Estimates for ideal, clean interfaces

{"formula": "Fm-3m LaH2(110) on R-3m KErS2(0001)", "xc": "ML-predicted r2SCAN+rVV10", "remark": "this method failed a lab check: work of separation", "work of interfacial separation [J m⁻²]": 0.56}
{"formula": "fcc Ni(100)/orthorhombic BaCl2(001) junction", "xc": "ML-predicted r2SCAN+rVV10", "remark": "this method failed a lab check: work of separation", "work of interfacial separation [J m⁻²]": 0.73}
{"formula": "Fm-3m TiN(100) on Pnma Pt2Ge3(100)", "xc": "ML-predicted r2SCAN+rVV10", "work of interfacial separation [J m⁻²]": 1.71}
{"formula": "hexagonal Mg(10-10)/tetragonal Hf2Ge(211) junction", "xc": "ML-predicted r2SCAN+rVV10", "work of interfacial separation [J m⁻²]": 2.11}
{"formula": "α-MoB(001)/orthorhombic HfSi2(010) junction", "xc": "ML-predicted r2SCAN+rVV10", "work of interfacial separation [J m⁻²]": 3.98}
{"formula": "P42/mnm TaO2(110) on Fm-3m SrO(100)", "xc": "ML-predicted r2SCAN+rVV10", "remark": "this method failed a lab check: work of separation", "work of interfacial separation [J m⁻²]": 1.49}
{"formula": "hexagonal Be(0001)/tetragonal SrS2(001) junction", "xc": "ML-predicted r2SCAN+rVV10", "remark": "this method failed a lab check: work of separation", "work of interfacial separation [J m⁻²]": 1.98}
{"formula": "I4/mmm In(101) on Pnnm FeAs2(001)", "xc": "ML-predicted r2SCAN+rVV10", "remark": "this method failed a lab check: work of separation", "work of interfacial separation [J m⁻²]": 1.7}
{"formula": "bcc Li(100)/tetragonal Zr3Te(100) junction", "xc": "ML-predicted r2SCAN+rVV10", "work of interfacial separation [J m⁻²]": 1.54}
{"formula": "orthorhombic Ag3Sn(021)/bcc Mo(110) junction", "xc": "ML-predicted r2SCAN+rVV10", "work of interfacial separation [J m⁻²]": 2.99}
{"formula": "trigonal Ta2C(0001)/hexagonal LaBr3(11-20) junction", "xc": "ML-predicted r2SCAN+rVV10", "remark": "this method failed a lab check: work of separation", "work of interfacial separation [J m⁻²]": 0.7}
{"formula": "AlN(11−20)/Sn(100) interface", "xc": "ML-predicted r2SCAN+rVV10", "remark": "this method failed its lab check", "work of separation (WoS) [J m⁻²]": 0.99}
{"formula": "delafossite PtCoO2(0001)/cubic ScPt3(111) junction", "xc": "ML-predicted r2SCAN+rVV10", "work of interfacial separation [J m⁻²]": 5.42}
{"formula": "rock salt-structured TaN(110)/Mg(0001) interface", "xc": "ML-predicted r2SCAN+rVV10", "remark": "this method has passed no lab check, and failed one on pairs that react", "work of separation (WoS) [J m⁻²]": 2.49}
{"formula": "cubic Ge(111)/monoclinic Gd3BiO3(20-1) junction", "xc": "ML-predicted r2SCAN+rVV10", "work of interfacial separation [J m⁻²]": 2}
{"formula": "tetragonal TaAs(101)/monoclinic PbTi3O7(001) junction", "xc": "ML-predicted r2SCAN+rVV10", "remark": "this method failed a lab check: work of separation", "work of interfacial separation [J m⁻²]": 1.18}
{"formula": "IrSi(011)/Fe(110) interface", "xc": "ML-predicted r2SCAN+rVV10", "remark": "this method has passed no lab check, and failed one on pairs that react", "work of separation (WoS) [J m⁻²]": 3.58}
{"formula": "cubic TiIr3(110)/fluorite CaF2(110) junction", "xc": "ML-predicted r2SCAN+rVV10", "remark": "this method failed a lab check: work of separation", "work of interfacial separation [J m⁻²]": 1.22}
{"formula": "cubic YPt3(111)/rhombohedral Al4C3(0001) junction", "xc": "ML-predicted r2SCAN+rVV10", "remark": "this method failed a lab check: work of separation", "work of interfacial separation [J m⁻²]": 1.74}
{"formula": "cubic TiC(100)/hexagonal NbN(10-12) junction", "xc": "ML-predicted r2SCAN+rVV10", "work of interfacial separation [J m⁻²]": 3.93}
{"formula": "AuCu3-type TmIn3(111)/cubic KBr(100) junction", "xc": "ML-predicted r2SCAN+rVV10", "remark": "this method failed a lab check: work of separation", "work of interfacial separation [J m⁻²]": 0.37}
{"formula": "HfGeO4(112)/Au(111) interface", "xc": "ML-predicted r2SCAN+rVV10", "remark": "this method failed a lab check: a work of adhesion's change between two substrates", "work of separation (WoS) [J m⁻²]": 0.88}
{"formula": "tetragonal BaNb4O6(001)/rock-salt CdO(100) junction", "xc": "ML-predicted r2SCAN+rVV10", "remark": "this method failed a lab check: work of separation", "work of interfacial separation [J m⁻²]": 1.54}
{"formula": "hexagonal Ru(10-11)/cubic Pd3Sn(110) junction", "xc": "ML-predicted r2SCAN+rVV10", "work of interfacial separation [J m⁻²]": 3.8}